Rough figures, taken from calculations and perturbed at random.

We consider Mg in place of Ge or Si at the interface of Ge on Si(001) (1.69×10¹⁴ per cm²), for which the approximate HSE06 partition energy ΔE_part (in Ge relative to in Si) is about -1.04 eV.
The E(dopant in In0.5Al0.5P) − E(dopant in In0.5Ga0.5P) that approximate r²SCAN assigns to Mn replacing Al, Ga or In at the interface of In0.5Al0.5P grown on (001) In0.5Ga0.5P (impurity sheet density 1.55×10¹⁴ cm⁻²) is 0.20 eV.
Density functional theory with approximate r²SCAN puts the partition energy ΔE_part (in Ge relative to in Si) for a substitutional Zn impurity (Ge or Si site) at the Ge-on-Si(110) interface (impurity sheet density 1.59×10¹⁴ cm⁻²) at about -0.9 eV.
Within the approximate HSE06 approximation, the E(dopant in AlAs) − E(dopant in GaAs) for Fe_Al or Fe_Ga at the AlAs/GaAs(001) interface (impurity sheet density 1.56×10¹⁴ cm⁻²) takes the value 0.07 eV.
With the approximate r²SCAN functional, the E(dopant in Al0.25Ga0.75As) − E(dopant in GaAs) for the fluorine interstitial at the interface between Al0.25Ga0.75As and the GaAs(001) substrate (impurity sheet density 1.56×10¹⁴ cm⁻²) works out to -0.7 eV.
What does approximate r²SCAN give for the solute partitioning energy from silicon into Si0.5Ge0.5 of bismuth substituted for germanium or silicon at the interface of Si0.5Ge0.5 grown on Si(110) (impurity sheet density 1.19×10¹⁴ cm⁻²) (remark: the alloy is an ordered stand-in)? 0.02 eV.
For an interstitial fluorine impurity at the film-substrate interface of GaAs on Ge(110) (impurity sheet density 1.46×10¹⁴ cm⁻²), approximate r²SCAN gives the solute partitioning energy from germanium into GaAs as -0.1 eV.
Approximate HSE06 puts the E(dopant in AlN) − E(dopant in GaN) for the hydrogen interstitial at the interface between AlN and the GaN(0001) substrate (impurity sheet density 2.85×10¹⁴ cm⁻²) at about 0.0 eV.
The value we adopt for the approximate r²SCAN dopant energy in bulk Si relative to bulk Si0.75Ge0.25 of Te_Ge or Te_Si at the interface between Si and the Si0.75Ge0.25(001) substrate (impurity sheet density 1.66×10¹⁴ cm⁻²) (remark: the alloy is an ordered stand-in) is -0.07 eV.
Approximate HSE06 | Sc_Al or Sc_In at the In0.5Al0.5As/InP(001) interface (impurity sheet density 1.43×10¹⁴ cm⁻²) | E(dopant in In0.5Al0.5As) − E(dopant in InP) | 0.13 eV
The entry for Be_Ga or Be_In at the In0.25Ga0.75As/GaAs(001) interface (impurity sheet density 1.56×10¹⁴ cm⁻²) records the approximate r²SCAN E(dopant in In0.25Ga0.75As) − E(dopant in GaAs) as about -0.1 eV.
Turning to the hydrogen interstitial at the interface between Al0.25Ga0.75N and the GaN(0001) substrate (impurity sheet density 2.85×10¹⁴ cm⁻²), the approximate r²SCAN E(dopant in Al0.25Ga0.75N) − E(dopant in GaN) amounts to 0.0 eV.
The predicted E(dopant in In0.25Ga0.75As) − E(dopant in GaAs) for H as an interstitial at the interface of In0.25Ga0.75As on GaAs(001) (1.56×10¹⁴ per cm²), using approximate r²SCAN, is about -0.21 eV.
For F as an interstitial at the interface of In0.5Al0.5As on InP(001) (1.43×10¹⁴ per cm²), approximate HSE06 gives the E(dopant in In0.5Al0.5As) − E(dopant in InP) as -0.79 eV.
The solute partitioning energy from silicon into Si0.75Ge0.25 that approximate r²SCAN assigns to tellurium substituted for germanium or silicon at the interface of Si0.75Ge0.25 grown on Si(001) (impurity sheet density 1.69×10¹⁴ cm⁻²) (remark: the alloy is an ordered stand-in) is 0.08 eV.
